A fitted model's guesses for possibly hypothetical materials.

[ML-HSE06] GaTeI [Pnnm, orthorhombic], tellurium antisite on the iodine site (remark: further charges may be stable): acceptor level (0/1-) above Ev = 1.2 eV
[ML-HSE06 + SOC] Zn0.1875Mg0.8125S/In0.3125Al0.6875P on In0.9375Al0.0625As(001) (remark: this method failed a lab check): Ev(Zn0.1875Mg0.8125S) - Ev(In0.3125Al0.6875P) = -1.5 eV
[ML-r²SCAN] Ni3Ge/BAs(001): interfacial energy = 1.1 J/m2
[ML-HSE06] K2NaGaAs2 [Ibam, orthorhombic], (011)-oriented surface, from the bulk band edges: VBM depth below vacuum = 3.8 eV
[ML-r²SCAN] La4Zn [I4/mmm]: plasma frequency = 3.3 eV
[ML-r²SCAN] Nb3Pt on Ge(001): interfacial energy = 0.7 J/m2
[ML-r²SCAN] La5Mg4Zn [Pbcm]: shear modulus G = 19 GPa
[ML-r²SCAN] Zn12TiPb5O24 [P1, triclinic], (10-2)-oriented surface: surface energy σ = 0.9 J/m2
[ML-r2SCAN+rVV10] amorphous Zr37Hf30Fe19Al14 oxide (remark: a learned potential made the glass): E = 134 GPa
[ML-r2SCAN+rVV10 with HSE06 band edges] ordered Ca3SbAs0.5P0.5 [P2_1/c, monoclinic], substitutional nitrogen on the arsenic site, in the growth limit that most favours this defect (remark: further charges may be stable): midgap formation energy = 1.3 eV
[ML-r²SCAN] CaCuAl4As2 [R-3m, rhombohedral]: estimated energy band gap = 0.0 eV
[ML-r2SCAN with hybrid band edges] Si with an a-Si0.9Ba0.1O1.9 overlayer (remark: a learned potential made the glass; this method failed a lab check): Ec(Si0.9Ba0.1O1.9) - Ec(Si) = 2.6 eV
[an ML model of the study of a defect (r2SCAN, against HSE06's band edges)] Be3WN4 [Pmn21], As on Be's site (remark: further charges may be stable): energy of formation of the defect with the Fermi energy at the gap centre, in the growth limit that favours it = 3.1 eV
[ML-r2SCAN, without spin-orbit coupling, over all directions] dysprosium pyrosilicate [Fd-3m, cubic]: me* = 0.8 m_0
[ML-r²SCAN] ordered Ba0.875Sr0.125 [Fm-3m, cubic]: estimated energy band gap = 0.0 eV
[ML-r²SCAN] BaAu2Ge [R-3m, rhombohedral]: estimated energy band gap = 0.0 eV
[ML-r2SCAN+rVV10] amorphous Si77Na13In10 oxide (remark: a learned potential made the glass): formation energy relative to the pure elements = -2.8 eV atom⁻¹
[ML-r2SCAN+rVV10 with HSE06 band edges] orthorhombic TiGe2(010) contact on orthorhombic Sb2Se3(100) (remark: this method failed a lab check): Schottky barrier Φn = 0.4 eV
[ML-r2SCAN+rVV10 with HSE06 band edges] hexagonal Lu(10-10) contact on cubic ScNiSb(110) (remark: this method failed a lab check): Schottky barrier Φn = 0.2 eV
[ML-r²SCAN] amorphous B42N29Si19O10 at 2.915 g/cm³ (remark: a learned potential made the glass): ε(0) = 12
[ML-r²SCAN] BaCu2F8 [P-1], (110) surface, from the bulk band edges: VBM depth below vacuum = 9.0 eV
[ML-r²SCAN] Sr3LaRhO6 [R-3c, rhombohedral]: static dielectric constant ε0 = 16
[ML-HSE06] amorphous Si45Al32Mg23 oxide (remark: a learned potential made the glass): estimated Eg (with band tails) = 5.4 eV
[ML-r2SCAN+rVV10] Na2C6O4N2·4H2O [P-1, triclinic]: me* = 6 m_0